Neural-network predictions for real and hypothetical materials (not simulated directly):

Formula	Space group	Theory	Result
BaCa2TlN3O13	P-6c2	ML-HSE06	estimated VBM–CBM gap 2.97 eV
orthorhombic Sb2Se3(100)/hexagonal InN(11-20)	-	ML-r2SCAN+rVV10 with HSE06 band edges	valence-band edge of Sb2Se3 above that of InN 0.68 eV